Estimates for ideal, clean interfaces

At the ML-predicted r²SCAN+rVV10 level, Cu₂O (110) [Pn3̄m]/B₆P (101̄1) [R3̄m] shows a W_sep of 1.9 J m-2.

At the ML-predicted r²SCAN+rVV10 level, NbPd₃ (112) [I4/mmm]/YGa₂ (101̄1) [P6/mmm] shows a W_sep of 3.1 J m-2.

According to ML-predicted r²SCAN+rVV10, V₈N (110) [P4₂/mnm]/Na (100) [Im3̄m] has a W_sep of 1.3 J m-2.

According to ML-predicted r²SCAN+rVV10, InAs (100) [F4̄3m]/Sr₂In₂O₅ (100) [Ima2] has a W_sep of 2.6 J m-2.

At the ML-predicted r²SCAN+rVV10 level, Ag₂GeO₃ (011) [P2₁2₁2₁]/MgF₂ (100) [P4₂/mnm] shows a W_sep of 0.8 J m-2.

According to ML-predicted r²SCAN+rVV10, Ta₂GaC (0001) [P6₃/mmc]/GaN (112̄0) [P6₃mc] (remark: this method failed a lab check: work of separation) has a W_sep of 3.2 J m-2.

According to ML-predicted r²SCAN+rVV10, La (100) [Fm3̄m]/Hf₃Te₂ (001) [I4/mmm] has a W_sep of 1.5 J m-2.

According to ML-predicted r²SCAN+rVV10, NbIr (100) [P4/mmm]/ZrNi₃ (101̄1) [P6₃/mmc] has a W_sep of 5 J m-2.

At the ML-predicted r²SCAN+rVV10 level, WSi₂ (101) [I4/mmm]/CaMg₂Sb₂ (0001) [P3̄m1] (remark: this method failed a lab check: work of separation) shows a W_sep of 1.4 J m-2.

According to ML-predicted r²SCAN+rVV10, ZnSnP₂ (100) [I4̄2d]/LaCuOS (001) [P4/nmm] has a W_sep of 1.1 J m-2.

According to ML-predicted r²SCAN+rVV10, the Pb-terminated PbTiO₃ (100) (tetragonal perovskite structure)–Hf (0001) interface (remark: this method failed a lab check: a work of adhesion's change between two substrates) has a W_sep of 1.8 J m-2.

At the ML-predicted r²SCAN+rVV10 level, the OsO₂ (101) (rutile structure)–Tl (0001) interface (remark: this method has passed no lab check, and failed one on pairs that react) shows a W_sep of 1.1 J m-2.